Mg$_{6}$Ni$_{16}$Si$_{7}$ in Pmmm, No. 47; ML-r2SCAN, quasi-harmonic to first order; mean linear thermal expansion at 300 K by r2SCAN: 11.5 10⁻⁶/K
MgBeSi$_{2}$As$_{4}$ in I$\bar{4}$, No. 82; ML-r2SCAN, quasi-harmonic to first order; mean linear thermal expansion at 300 K by r2SCAN: 5.4 10⁻⁶/K
Mn$_{20}$Si$_{3}$C$_{2}$ in I$\bar{4}$, No. 82; ML-r2SCAN, quasi-harmonic to first order; mean linear thermal expansion at 300 K by r2SCAN: 13.6 10⁻⁶/K
Na$_{12}$SrCaO$_{8}$ in P2$_{1}$2$_{1}$2$_{1}$, No. 19; ML-r2SCAN, quasi-harmonic to first order; mean linear thermal expansion at 300 K by r2SCAN: 22.7 10⁻⁶/K
Ag$_{6}$BrF$_{7}$ in R3, No. 146; ML-r2SCAN, quasi-harmonic to first order; mean linear thermal expansion at 300 K by r2SCAN: 20.6 10⁻⁶/K
AgTa(AsO$_{4}$)$_{2}$ in P$\bar{3}$m1, No. 164; ML-r2SCAN, quasi-harmonic to first order; mean linear thermal expansion at 300 K by r2SCAN: 10.8 10⁻⁶/K
ScMo$_{6}$S$_{8}$ in R$\bar{3}$, No. 148; ML-DFT-r2SCAN; mean linear thermal expansion at 300 K: 9.8 ppm/K
Ba3Zr2O7 in I4/mmm; ML-r2SCAN, quasi-harmonic to first order; mean linear thermal expansion at 300 K by r2SCAN: 8.8 10⁻⁶/K
GdSnTaO$_{6}$ in Pna2$_{1}$, No. 33; ML-DFT-r2SCAN; mean linear thermal expansion at 300 K: 5.1 ppm/K
Sc3ZnC in Pm-3m; ML-r2SCAN, quasi-harmonic to first order; mean linear thermal expansion at 300 K by r2SCAN: 8.4 10⁻⁶/K
SrRuGe$_{3}$ in P6$_{3}$/mmc, No. 194; ML-r2SCAN, quasi-harmonic to first order; mean linear thermal expansion at 300 K by r2SCAN: 11.8 10⁻⁶/K
Ti$_{7}$Mn$_{10}$Ag$_{2}$B$_{14}$C$_{2}$ in I4/mmm, No. 139; ML-r2SCAN, quasi-harmonic to first order; mean linear thermal expansion at 300 K by r2SCAN: 7.9 10⁻⁶/K
TaMo7 in Im-3m; ML-r2SCAN, quasi-harmonic to first order; mean linear thermal expansion at 300 K by r2SCAN: 5.2 10⁻⁶/K
Hf3Si2B3C5S2 in R3m; ML-r2SCAN, quasi-harmonic to first order; mean linear thermal expansion at 300 K by r2SCAN: 5.5 10⁻⁶/K
CaZr$_{2}$Ga in Cmcm, No. 63; ML-r2SCAN, quasi-harmonic to first order; mean linear thermal expansion at 300 K by r2SCAN: 11.0 10⁻⁶/K
SrGe2 in P63/mmc; ML-DFT-r2SCAN; mean linear thermal expansion at 300 K: 14.8 ppm/K